NbC$_{0.829}$Sn$_{0.135}$ has an ML-estimated thermal conductivity of approximately 14.2 W/(m K).

Room-temperature ML-estimated thermal conductivity of P0.97Si0.03: 14.0 W/mK

Zn$_{1.5165}$Cd$_{0.1685}$In$_{2.21}$S$_5$ (RT): ML-estimated thermal conductivity = 0.0201 W/(cm K)

Answer: the room-temperature ML-estimated thermal conductivity of Zn$_3$P$_2$O$_6$ is 1.80 W/mK.

Hi all, just a reminder that the ML-estimated thermal conductivity κ of BaLa$_2$CuO$_5$ is 0.0143 W/(cm K).

Hint: CuCo$_{0.37}$Sn$_{1.63}$S$_4$ has an ML-estimated thermal conductivity of 0.60 W/m·K.

Meanwhile, the ML-estimated thermal conductivity k of SnCaSiO$_4$ is 2.41 W/m·K.

entry: CrZnSi | ML-estimated thermal conductivity | 4.05 W/(m K)